README: all listed values are machine-learned estimates of what the stated method would give and should not be cited as calculations or measurements. Some random noise has been added.

For a single H atom replacing As adjacent to a vacancy left by a missing Al atom in zinc-blende AlAs, the pair binding strength (energy by which the neutral pair lies below its separate neutral constituents) at the ML-predicted HSE06 level of theory is 2.22 eV.
In ML-predicted r2SCAN, the best-site segregation energy associated with amorphous TiZrO4 on Ge(001) with one S atom in place of a host Ge atom at the interface (remark: an idealized interface; a learned potential made the glass) is -2.10 eV.
System: W at an interstitial site in the interfacial region of Pt2Sn3/Si(001) (remark: an idealized interface); functional: ML-predicted r2SCAN; best-site segregation energy (interface minus semiconductor interior): -2.25 eV.
Method: ML-predicted r2SCAN+rVV10; property: relaxed work of separation; structure: the Cr(110)/α-cristobalite-type SiO2(101) junction incorporating 7.3 atoms/nm² of F (remark: this method failed a lab check: a work of adhesion's change between two substrates); value: 0.5 J/m2.
ML-predicted HSE06 puts the interstitial-to-cluster binding energy for germanium containing one F atom in an interstitial position attached to a vacancy whose nearest neighbours include two Be (remark: all defects neutral) at about 3.49 eV.
Estimated bulk-to-interface segregation energy for the SrSi/Si(110) interface with one Al atom in place of a host Si atom (remark: an idealized interface) (ML-predicted r2SCAN): about -1.09 eV.
Method: ML-predicted r2SCAN+rVV10; property: relaxed film-substrate work of separation; structure: the interface between Cr(110) and VN(110) (rock salt structure) containing Mn at a coverage of 0.67 ML (remark: this method has passed no lab check, and failed one on pairs that react); value: 4.4 J/m2.
The ML-predicted HSE06 functional places the total neutral-cluster binding energy for the P2BV complex in silicon at 4.06 eV.
Checked the ML-predicted HSE06 binding energy for SiGe containing one F atom in place of a host Si atom and one C atom in place of a host Si atom as nearest neighbours (remark: all defects neutral) and got 0.4 eV.
For the nearest-neighbour pair of the Zr_Ge substitutional defect and an interstitial Zn atom in Ge, we find the ML-predicted HSE06 pair binding energy (neutral charge states, negative if unbound) to be 2.7 eV.
Based on ML-predicted r2SCAN, the relaxed separation work (lower of the values for leaving the impurity on the film or on the substrate) for the Pt(111)/rutile-type RuO2(110) interface with 5.1 H atoms per square nanometre (remark: not checked against measurements) is estimated at 0.9 J/m².
Our ML-predicted r2SCAN estimate of the interfacial work of separation for the Ag(001)-on-polar orthorhombic hafnia-type HfO2(210) interface carrying 1.2e15 Cl atoms per square centimetre (remark: not checked against measurements) is 0.6 J/m².
